Estimates for ideal, clean interfaces

When an YPt$_{3}$ (100) [Pm$\bar{3}$m]/ZnSnAs$_{2}$ (110) [I$\bar{4}$2d] stack is calculated with ML-predicted r²SCAN+rVV10 (remark: this method failed a lab check: work of separation), the work of separation W$_{sep}$ is 2.67 J m-2.

When a Tm (10$\bar{1}$1) [P6$_{3}$/mmc]/TaC (100) [Fm$\bar{3}$m] stack is calculated with ML-predicted r²SCAN+rVV10, the work of separation W$_{sep}$ is 2.98 J m-2.

We ran ML-predicted r²SCAN+rVV10 on a BaO (100) [Fm$\bar{3}$m]/Ca$_{2}$ZnN$_{2}$ (001) [I4/mmm] stack and found that its work of separation W$_{sep}$ is 0.67 J m-2.

We ran ML-predicted r²SCAN+rVV10 on Pm-3m NbO(100) on P63/mmc Tc(10-11) and found that its work of separation W$_{sep}$ is 4.81 J m-2.

We ran ML-predicted r²SCAN+rVV10 on a Pt$_{3}$Ge (101) [I4/mcm]/Si$_{2}$CN$_{4}$ (100) [Aea2] stack (remark: this method failed a lab check: work of separation) and found that its work of separation W$_{sep}$ is 1.51 J m-2.

When a TaN (10$\bar{1}$0) [P$\bar{6}$m2]/CdO (100) [Fm$\bar{3}$m] stack is calculated with ML-predicted r²SCAN+rVV10 (remark: this method failed a lab check: work of separation), the work of separation W$_{sep}$ is 1.3 J m-2.

When a TiB$_{2}$ (10$\bar{1}$2) [P6/mmm]/Li$_{3}$P (10$\bar{1}$0) [P6$_{3}$/mmc] stack is calculated with ML-predicted r²SCAN+rVV10 (remark: this method failed a lab check: work of separation), the work of separation W$_{sep}$ is 1.76 J m-2.

When Pm-3m LuPd(110) on Imma Zn2SnO4(010) [spinel (110)] is calculated with ML-predicted r²SCAN+rVV10 (remark: this method failed a lab check: work of separation), the work of separation W$_{sep}$ is 4.19 J m-2.

We ran ML-predicted r²SCAN+rVV10 on a ZrTe$_{3}$ (001) [P2$_{1}$/m]/Ti$_{2}$GaN (0001) [P6$_{3}$/mmc] stack and found that its work of separation W$_{sep}$ is 2.42 J m-2.

We ran ML-predicted r²SCAN+rVV10 on a Ni$_{2}$Ge (001) [Pnma]/NaRhO$_{2}$ (10$\bar{1}$4) [R$\bar{3}$m] stack (remark: this method failed a lab check: work of separation) and found that its work of separation W$_{sep}$ is 2.07 J m-2.

We ran ML-predicted r²SCAN+rVV10 on a Ni$_{3}$Se$_{2}$ (10$\bar{1}$1) [R32]/RbAgO (110) [I4/mmm] stack (remark: this method failed a lab check: work of separation) and found that its work of separation W$_{sep}$ is 0.4 J m-2.

When Cmce LaOS(201) on R-3m Tl2O(0001) is calculated with ML-predicted r²SCAN+rVV10, the work of separation W$_{sep}$ is 0.42 J m-2.